Machine-learning estimates, not calculations

crystal; system; method; remark; result
polar orthorhombic HfO2; interstitial Be next to interstitial Co; estimated HSE06; shallow levels aren't counted; distance of the 0/-1 level below the conduction band 1.15 eV
4H-SiC; O at an interstitial site as a nearest neighbour of Mg at a site normally held by C; ML-predicted HSE06; shallow levels aren't counted; transition level below conduction band (+1/0) 2.02 eV